# Surrogate-model predictions for possibly hypothetical materials

crystal & symmetry & method & result \\
\hline
Ba9SnO10 & P21 & ML-DFT-r2SCAN & C44 28 GPa \\
As2SeSiTh2Y & Cm & ML-DFT-r2SCAN & total density of states (TDOS) at E_F 0.27 per eV per atom \\
Mo2Se3V4 & P4/nmm & ML-r2SCAN+rVV10 & Debye velocity 2.8 km s⁻¹ \\
HfO2(111) [P21/c] with a Ca4As2O(001) [I4/mmm] overlayer & - & ML-r2SCAN+rVV10 & interface dipole barrier -0.4 eV \\
PdZnZr & P-62m & ML-DFT-r2SCAN & maximum plasma frequency 4.5 eV \\
Ca3Gd4O9 & Cmm2 & ML-DD-r2SCANH with spin-orbit coupling & DD-r2SCANH minimum direct gap minus fundamental gap 0.03 eV \\
Al0.125Ga0.875P/GaAs0.8125P0.1875 on GaAs(001) & - & ML-HSE06 with spin–orbit coupling & estimated energy gap of the first layer 1.6 eV \\
barium monoaluminate & Pc & ML-DFT-r2SCAN & vibrational Helmholtz energy A_vib at 298 K 48 meV atom⁻¹ \\